Machine-learning estimates, not calculations

Task: estimate the ML-r²SCAN+rVV10 result for La₂BiO₂ (101) (I4/mmm) with an Al (100) (Fm-3m) overlayer.
Answer: work per unit area to separate the interface into two free surfaces 1.16 J m-2

Q: What does ML-r²SCAN+rVV10 give for BaPd (111) (Cmcm) with a TiAl₃ (001) (I4/mmm) overlayer?
A: The work per unit area to separate the interface into two free surfaces is 2.27 J m-2.

Q: What does ML-r²SCAN+rVV10 give for Pnma Sb2S3(101) on Fdd2 Au2O3(110)?
A: The work per unit area to separate the interface into two free surfaces is 1.92 J m-2.

Task: estimate the ML-r²SCAN+rVV10 result for Pm-3m ScPd3(111) on Pna21 BeSiN2(100) (remark: this method failed a lab check: work of separation).
Answer: work per unit area to separate the interface into two free surfaces 2.97 J m-2

Task: estimate the ML-r²SCAN+rVV10 result for P213 PdGa(100) on P42/mnm TaO2(100).
Answer: work per unit area to separate the interface into two free surfaces 1.1 J m-2

Q: What does ML-r²SCAN+rVV10 give for CuMnAs (100) (P4/nmm) with a TiH₂ (101) (I4/mmm) overlayer?
A: The work per unit area to separate the interface into two free surfaces is 1.81 J m-2.

Q: What does ML-r²SCAN+rVV10 give for CuGaTe₂ (110) (I-42d) with a Ti₃InN (110) (Pm-3m) overlayer (remark: this method failed a lab check: work of separation)?
A: The work per unit area to separate the interface into two free surfaces is 2.67 J m-2.

Q: What does ML-r²SCAN+rVV10 give for SrMg₂As₂ (0001) (P-3m1) with a Ni₂In₃ (10-10) (P-3m1) overlayer (remark: this method failed a lab check: work of separation)?
A: The work per unit area to separate the interface into two free surfaces is 1.32 J m-2.

Task: estimate the ML-r²SCAN+rVV10 result for Y₂Ti₂O₇ (110) (Fd-3m) with a V₃Sb (110) (Pm-3n) overlayer (remark: this method failed a lab check: work of separation).
Answer: work per unit area to separate the interface into two free surfaces 2.25 J m-2

Task: estimate the ML-r²SCAN+rVV10 result for ZrTe₃ (10-1) (P2₁/m) with an YPt₂ (110) (Fd-3m) overlayer.
Answer: work per unit area to separate the interface into two free surfaces 1.7 J m-2

Q: What does ML-r²SCAN+rVV10 give for Er (10-10) (P6₃/mmc) with a TaN (10-10) (P-6m2) overlayer?
A: The work per unit area to separate the interface into two free surfaces is 3.55 J m-2.

Q: What does ML-r²SCAN+rVV10 give for PtS (101) (P4₂/mmc) with a TaB (010) (Cmcm) overlayer (remark: this method failed a lab check: work of separation)?
A: The work per unit area to separate the interface into two free surfaces is 4.06 J m-2.

Task: estimate the ML-r²SCAN+rVV10 result for LaMg₃ (111) (Fm-3m) with a Ti₅Al₂C₃ (0001) (R-3m) overlayer.
Answer: work per unit area to separate the interface into two free surfaces 2.4 J m-2

Task: estimate the ML-r²SCAN+rVV10 result for I4/mmm MoSi2(110) on P42/mnm TaO2(101).
Answer: work per unit area to separate the interface into two free surfaces 2.16 J m-2

Task: estimate the ML-r²SCAN+rVV10 result for Immm V3B4(001) on F-43m GaN(100) (remark: this method failed a lab check: work of separation).
Answer: work per unit area to separate the interface into two free surfaces 4.72 J m-2

Q: What does ML-r²SCAN+rVV10 give for Pm-3m Cu3Au(110) on Fd-3m Mg2GeO4(111) (remark: this method failed a lab check: work of separation)?
A: The work per unit area to separate the interface into two free surfaces is 1.69 J m-2.

Task: estimate the ML-r²SCAN+rVV10 result for the Ca-terminated CaSnO₃ (010)–AgMg (110) interface (remark: this method failed a lab check: a work of adhesion's change between two substrates).
Answer: reversible work per unit area to separate the interface into two free surfaces 1.08 J m-2

Q: What does ML-r²SCAN+rVV10 give for LaMg₃ (100) (Fm-3m) with a V (100) (Im-3m) overlayer?
A: The work per unit area to separate the interface into two free surfaces is 2.18 J m-2.

Task: estimate the ML-r²SCAN+rVV10 result for NiMnSb (111) (F-43m) with a Nb₃Te (100) (Pm-3n) overlayer.
Answer: work per unit area to separate the interface into two free surfaces 3.37 J m-2

Q: What does ML-r²SCAN+rVV10 give for MgO (100) (Fm-3m) with an AgAlSe₂ (101) (I-42d) overlayer?
A: The work per unit area to separate the interface into two free surfaces is 0.73 J m-2.

Task: estimate the ML-r²SCAN+rVV10 result for I4/mmm HfH2(112) on I4/mcm W5Si3(110).
Answer: work per unit area to separate the interface into two free surfaces 3.12 J m-2

Q: What does ML-r²SCAN+rVV10 give for SrAs (10-10) (P-62m) with a Zr₂Ni (101) (I4/mcm) overlayer (remark: this method failed a lab check: work of separation)?
A: The work per unit area to separate the interface into two free surfaces is 2.33 J m-2.

Task: estimate the ML-r²SCAN+rVV10 result for CsPbCl₃ (100) (Pm-3m) with a ZnS (10-10) (P6₃mc) overlayer.
Answer: work per unit area to separate the interface into two free surfaces 0.52 J m-2

Task: estimate the ML-r²SCAN+rVV10 result for Ba₃In₂O₆ (001) (I4/mmm) with an Os (10-10) (P6₃/mmc) overlayer (remark: this method failed a lab check: work of separation).
Answer: work per unit area to separate the interface into two free surfaces 1.95 J m-2

Task: estimate the ML-r²SCAN+rVV10 result for the 4H-structured SiC (10−10)–Cu₃Au (111) interface (remark: this method failed its lab check).
Answer: reversible work per unit area to separate the interface into two free surfaces 2.63 J m-2

Task: estimate the ML-r²SCAN+rVV10 result for the Cu₂O (111)–Bi (0001) interface (remark: this method failed a lab check: a work of adhesion's change between two substrates).
Answer: reversible work per unit area to separate the interface into two free surfaces 0.84 J m-2

Q: What does ML-r²SCAN+rVV10 give for Pb (100) (Fm-3m) with an AlTi₄N₃ (0001) (P6₃/mmc) overlayer?
A: The work per unit area to separate the interface into two free surfaces is 2.54 J m-2.

Q: What does ML-r²SCAN+rVV10 give for P63/mcm Zr5Ge3(10-10) on F-43m VFeSb(110) (remark: this method failed a lab check: work of separation)?
A: The work per unit area to separate the interface into two free surfaces is 3.51 J m-2.

Q: What does ML-r²SCAN+rVV10 give for TiTc (111) (Pm-3m) with a Li (111) (Im-3m) overlayer?
A: The work per unit area to separate the interface into two free surfaces is 2.32 J m-2.

Q: What does ML-r²SCAN+rVV10 give for the MoO₂ (100)–K (110) interface (remark: this method has passed no lab check, and failed one on pairs that react)?
A: The reversible work per unit area to separate the interface into two free surfaces is 1.05 J m-2.

Task: estimate the ML-r²SCAN+rVV10 result for Pm-3m SrMg(100) on Pnma SnSe(100) (remark: this method failed a lab check: work of separation).
Answer: work per unit area to separate the interface into two free surfaces 1.29 J m-2

Task: estimate the ML-r²SCAN+rVV10 result for P63/mmc Ru(10-11) on Pmn21 Cu2HgSiSe4(010) (remark: this method failed a lab check: work of separation).
Answer: work per unit area to separate the interface into two free surfaces 2.14 J m-2